# Approximate values from a learned model for possibly hypothetical materials (not first-principles results)

Crystal; Space group; Functional; Elastic modulus c12 [GPa]
Zr3BiS; P21/m; ML-r2SCAN+rVV10; 78
As₂Ba₄Sb; I-42d, No. 122; ML-r2SCAN+rVV10; 18